| compound | symmetry | system | functional | remark | ionization energy [eV] |
|---|---|---|---|---|---|
| AlAs(101) | Pnma | - | ML-r2SCAN+rVV10 | - | 5.22 |
| SrZnGeS4 | I222 | (100) surface | ML-DFT-r2SCAN | - | 6.53 |
| BeSiN2(10-14) | R-3m | - | ML-DFT-PBEsol | - | 5.31 |
| GeGd2ZrO7(120) | Imma | - | ML-DFT-r2SCAN | - | 5.97 |
| Sr3TeS2 | Cc | (010) surface | ML-DFT-r2SCAN | - | 4.51 |
| Na2PrSbS4(10-1) | P-1 | - | ML-r2SCAN+rVV10 | 4f levels left out | 4.77 |
| CaMg15Cu2S18(100) | Pnma | - | ML-DFT-r2SCAN | - | 5.05 |
| Ba2Ta7O16(11-23) | R-3 | - | ML-DFT-r2SCAN | - | 3.63 |
| HgGa2O4(100) | Fd-3m | - | ML-DFT-r2SCAN | - | 6.11 |
| K2CaCdSb2(115) | P-4m2 | - | ML-DFT-r2SCAN | - | 3.25 |
| K7Rb3Th3Mg3Te14(11-2) | P21/m | - | ML-r2SCAN+rVV10 | - | 4.15 |
| InAl2As3(152) | Imm2 | - | ML-DFT-r2SCAN | - | 5.50 |